Approximate values: calculated results with some random noise added.

We report the approximate r²SCAN+rVV10 with HSE06 band edges CBO (film − the substrate) for the rhombohedral YOF(0001)/hexagonal ZnO(0001)A heterojunction as about 3.3 eV.
According to approximate r²SCAN+rVV10 with HSE06 band edges, the CBO (film − the substrate) for the tetragonal PdSe(001)/cubic InP(100) heterojunction equals -0.53 eV.
The approximate r²SCAN+rVV10 with HSE06 band edges value of the CBO (film − the substrate) for P-3m1 Ge2Sb2Te5(0001) on P63/mmc MoTe2(0001) is about -0.01 eV.
Within approximate r²SCAN+rVV10 with HSE06 band edges, the CBO (film − the substrate) for the trigonal GeO₂(10-10)/monoclinic Nb₂O₅(100) heterojunction comes to -0.11 eV.
The approximate r²SCAN+rVV10 with HSE06 band edges value of the CBO (film − the substrate) for Pnma GdAlO3(001) on Fm-3m LiCl(100) (remark: 4f levels left out) is about -0.71 eV.
